ML-HSE06 hybrid DFT gives ReFe15P64 (space group C2) a predicted band gap of 1.06 eV.
ML-HSE06+D3 predicts that TiCrCdSb$_{3}$Te$_{3}$S$_{5}$ (space group P4/nmm) has a predicted band gap of 0.18 eV.
ML-HSE06 hybrid DFT predicts that InAl$_{2}$N$_{3}$ (space group Imm2) has a predicted band gap of 3.16 eV.
ML-HSE06 hybrid DFT gives Tl$_{4}$SrMnO$_{8}$ (space group R3m) a predicted band gap of 0.11 eV.
ML-HSEsol predicts that ordered Rb$_{1.5}$Na$_{0.5}$AuBi (space group C2/m) has a predicted band gap of 1.28 eV.
ML-HSE06 hybrid DFT gives Rb$_{4}$La$_{3}$AcSe$_{8}$ (space group R$\bar{3}$m) a predicted band gap of 3.09 eV.
ML-HSE06 hybrid DFT predicts that Ca$_{2}$NbN$_{3}$ (space group Cc) has a predicted band gap of 2.91 eV.
ML-HSE06 hybrid DFT gives PbRu$_{2}$O$_{6}$ (space group P4/m) a predicted band gap of 0.97 eV.
ML-GW (G0W0@HSE06) gives beta-CeZnPO a predicted band gap of 1.47 eV.
ML-HSE06 hybrid DFT gives Mg2NbO6Zn (space group P2_1/c, monoclinic) a predicted band gap of 0.06 eV.
ML-HSE06 hybrid DFT gives K$_{8}$BaMg$_{5}$I$_{6}$Cl$_{14}$ (space group Pc) a predicted band gap of 4.94 eV.
ML-G0W0 with spin-orbit coupling gives Na$_{2}$SrHfO$_{4}$ (space group P2/m) a predicted band gap of 6.01 eV.
ML-HSE06 hybrid DFT gives KSr$_{3}$CaClF$_{8}$ (space group I$\bar{4}$2m) a predicted band gap of 7.78 eV.
ML-DD-r²SCANH with spin-orbit coupling predicts that HgPbF$_{6}$ (space group P4$_{2}$/m) has a predicted band gap of 5.09 eV.
ML-HSE06 hybrid DFT gives Al2CdMgSc2Se8 (space group Pnma, orthorhombic) a predicted band gap of 2.47 eV.
ML-HSE06 hybrid DFT predicts that YCo$_{4}$P$_{2}$ (space group P4$_{2}$/mnm) has a predicted band gap of 0.00 eV.